ML estimates.

crystal & symmetry & case & method & result \\
\hline
LiB3S5 & C2/c & at 300 K & ML-r²SCAN & isotopically pure lattice thermal conductivity 4.2 W/(m K) \\
Cl₁₄CuN₅Re₁₇S & P1̄ & - & ML-HSE & predicted band gap 1.25 eV \\